Every entry in this file is a machine-learned estimate of what the listed functional would return, not a calculated or measured result. Some random noise has been added.

With the ML-HSE06 functional, the E$_b$ for neutral defects (positive means attraction) for a Zr$_\text{i}$-Si$_\text{As}$ pair in zinc-blende AlAs (F$\bar{4}$3m) works out to 2.5 eV.
For the total binding energy (neutral cluster relative to all its separate neutral parts, positive if bound) for the dopant-decorated vacancy N3MgV in Ge, the ML-HSE06 value is 5.7 eV.
Note on the Mn interstitial at the interface of Si(100) with an overlayer of Ir (remark: an idealized interface): segregation energy per dopant atom with ML-r2SCAN is -2.0 eV.
The ML-r²SCAN+rVV10 prediction for the relaxed work of adhesion of a layer of In(101) on a substrate of MoC(10$\bar{1}$1) with P at a dose of 1.1e15 cm^-2 sandwiched between them (remark: this method has passed no lab check, and failed one on pairs that react) is 0.3 J m⁻².
Within the ML-HSE06 approximation, the interstitial-to-cluster binding energy for one Nb atom in an interstitial position bound to the N4V cluster in Ge (remark: all defects neutral) takes the value about 3.2 eV.
Here the work of separation for an overlayer of Cu(111) on corundum-type In$_{2}$O$_{3}$(0001) with 1.3e15 F atoms per square centimetre at the buried interface (remark: not checked against measurements) is given by ML-r2SCAN as 0.5 J m⁻².
Evaluating the separation energy per unit area (after relaxation, impurity kept on the side that minimizes the energy) for an interface holding an amount of Ti equivalent to 0.95 ML between In(101) and BaWO$_{4}$(001) (remark: not checked against measurements) with ML-r2SCAN gives about 1.2 J m⁻².
At the ML-HSE06 level, the interstitial-to-cluster binding energy for Pt at an interstitial site held at a cluster of four Se substituted next to a vacancy in diamond-cubic Ge (Fd-3m) (remark: all defects neutral) is 1.5 eV.
For the gallium-platinum pair (Ga_Ge–Ptᵢ) in zinc-blende SiGe (F-43m, ordered alloy phase), the binding energy (positive = bound) for neutral defects expected from ML-HSE06 is about 0.96 eV.
Entry for Li(110)/B-terminated TiB$_{2}$(0001) with S at 1.11 monolayer coverage between film and substrate (remark: this method has passed no lab check, and failed one on pairs that react): ML-r²SCAN+rVV10 work of adhesion (energy per area to part the interface into relaxed surfaces, leaving the impurity where the energy is lower) = 0.48 J m⁻².
Note that the ML-HSE06 total binding energy (fully separated minus clustered, neutral charge states throughout) for the S2SbV cluster in α-germanium is 5.78 eV.
With ML-HSE06, the binding energy E_b (> 0 is attractive) for neutral pair from neutral constituents for copper-site platinum complexed with the copper vacancy in cuprite Cu2O is about 1.1 eV.
Density functional theory with ML-HSE06 puts the binding energy of the complex for neutral pair from neutral constituents (isolated defects minus complex) for a ruthenium–copper defect pair (Ru(C)–Cu(i)) in C (Fd-3m, #227) at 4.0 eV.
Density functional theory with ML-HSE06 puts the association energy (neutral pair from neutral constituents, energy cost of separating the pair) for a tantalum interstitial complexed with selenium on the oxygen site in HfSiO$_{4}$ (I4$_{1}$/amd, no. 141) at 0.9 eV.
